ML estimates (not calculations)

With ML-r²SCAN+rVV10 with HSE06 band edges, we obtain for the Ca(001)–YOF(0001) interface an electron injection barrier of 1.07 eV.

Calculations on Co(0001) on NaTaO3(001) (orthorhombic perovskite structure) with ML-r²SCAN+rVV10 with HSE06 band edges yield an electron injection barrier of 0.28 eV.

With ML-r²SCAN+rVV10 with HSE06 band edges, we obtain for the Cr(110)–CuAlO2(01−12) interface an electron injection barrier of 1.71 eV.

Calculations on the Re(0001)–CaWO4(112) interface with ML-r²SCAN+rVV10 with HSE06 band edges yield an electron injection barrier of 1.36 eV.

Calculations on Al(001) on YAlO3(010) (orthorhombic perovskite structure) with ML-r²SCAN+rVV10 with HSE06 band edges yield an electron injection barrier of 3.20 eV.

Calculations on Ni(111) on MgWO4(−111) (wolframite structure) with ML-r²SCAN+rVV10 with HSE06 band edges yield an electron injection barrier of 0.97 eV.

Calculations on the La(001)–BiOCl(001) interface with ML-r²SCAN+rVV10 with HSE06 band edges yield an electron injection barrier of 0.05 eV.

With ML-r²SCAN+rVV10 with HSE06 band edges, we obtain for the Pt3Sn(111)–YF3(010) interface an electron injection barrier of 4.38 eV.

Calculations on the V(110)–MgGa2O4(001) interface with ML-r²SCAN+rVV10 with HSE06 band edges yield an electron injection barrier of 0.73 eV.

Calculations on the Tl(0001)–Nb2O5(110) interface with ML-r²SCAN+rVV10 with HSE06 band edges yield an electron injection barrier of 0.93 eV.

With ML-r²SCAN+rVV10 with HSE06 band edges, we obtain for the Sr(111)–ZnAl2O4(001) interface an electron injection barrier of 1.12 eV.

With ML-r²SCAN+rVV10 with HSE06 band edges, we obtain for the Cd(0001)–LiF(110) interface an electron injection barrier of 5.78 eV.

With ML-r²SCAN+rVV10 with HSE06 band edges, we obtain for the Al3Sc(111)–LiTaO3(10−10) interface an electron injection barrier of 0.79 eV.

With ML-r²SCAN+rVV10 with HSE06 band edges, we obtain for the Pb(111)–SnO2-terminated BaSnO3(001) interface an electron injection barrier of -0.12 eV.

With ML-r²SCAN+rVV10 with HSE06 band edges, we obtain for the Mo(110)–BaO-terminated BaSnO3(001) interface an electron injection barrier of -0.64 eV.

Calculations on Rh(001) on SrSnO3(001) (orthorhombic perovskite structure) with ML-r²SCAN+rVV10 with HSE06 band edges yield an electron injection barrier of 0.61 eV.

With ML-r²SCAN+rVV10 with HSE06 band edges, we obtain for the Co(0001)–ScN(001) interface an electron injection barrier of -0.22 eV.

With ML-r²SCAN+rVV10 with HSE06 band edges, we obtain for the Pd(111)–LiTaO3(11−20) interface an electron injection barrier of 1.97 eV.

With ML-r²SCAN+rVV10 with HSE06 band edges, we obtain for Cu3Au(111) on Hf-ended SrHfO3(010) (orthorhombic perovskite structure) an electron injection barrier of 2.70 eV.

With ML-r²SCAN+rVV10 with HSE06 band edges, we obtain for the Pd(111)–α-silicon nitride-structured Si3N4(0001) interface an electron injection barrier of 4.38 eV.

Calculations on Cu(001) on Si-ended La2SiO5(010) (X1 oxyorthosilicate structure) with ML-r²SCAN+rVV10 with HSE06 band edges yield an electron injection barrier of 2.15 eV.

Calculations on the Al(111)–ZnAl2O4(001) interface with ML-r²SCAN+rVV10 with HSE06 band edges yield an electron injection barrier of 1.74 eV.

With ML-r²SCAN+rVV10 with HSE06 band edges, we obtain for the Tl(0001)–β-gallia-structured Ga2O3(010) interface an electron injection barrier of 1.15 eV.

Calculations on the Ru(0001)–BeAl2O4(101) interface with ML-r²SCAN+rVV10 with HSE06 band edges yield an electron injection barrier of 4.71 eV.

Calculations on CuPd(110) on Sr-ended SrHfO3(010) (orthorhombic perovskite structure) with ML-r²SCAN+rVV10 with HSE06 band edges yield an electron injection barrier of 3.03 eV.

Calculations on CuPd(110) on MgF2(100) (rutile structure) with ML-r²SCAN+rVV10 with HSE06 band edges yield an electron injection barrier of 2.96 eV.

With ML-r²SCAN+rVV10 with HSE06 band edges, we obtain for the La(111)–Li3PO4(110) interface an electron injection barrier of 3.02 eV.

Calculations on the Tl(0001)–CuAlO2(01−12) interface with ML-r²SCAN+rVV10 with HSE06 band edges yield an electron injection barrier of 1.22 eV.

With ML-r²SCAN+rVV10 with HSE06 band edges, we obtain for Re(0001) on KCl(001) (rock salt structure) an electron injection barrier of 2.78 eV.

With ML-r²SCAN+rVV10 with HSE06 band edges, we obtain for the Fe(110)–YAlO3(001) interface an electron injection barrier of 3.18 eV.

With ML-r²SCAN+rVV10 with HSE06 band edges, we obtain for Pd(001) on SnO(001) (litharge structure) an electron injection barrier of 0.01 eV.

Calculations on Ni(111) on Li2CO3(001) (zabuyelite structure) with ML-r²SCAN+rVV10 with HSE06 band edges yield an electron injection barrier of 4.10 eV.